Values estimated by a neural network for possibly hypothetical materials (not calculations)

compound & space group & theory & electron Fröhlich coupling constant \\
\hline
monoclinic ZrNbS$_{6}$ & Pm, monoclinic & ML-r2SCAN+rVV10 and r2SCAN & 0.48 \\
monoclinic Nb$_{2}$Sc$_{3}$Cs$_{2}$PS$_{15}$ & Cm, monoclinic & ML-r2SCAN+rVV10 and r2SCAN & 3.20 \\
rhombohedral ordered SrSe$_{0.5}$S$_{0.5}$ & R$\bar{3}$m, rhombohedral & ML-r2SCAN+rVV10 and r2SCAN & 1.74 \\
monoclinic WCdPb$_{2}$O$_{6}$ & P2$_{1}$/c, monoclinic & ML-r²SCAN & 3.09 \\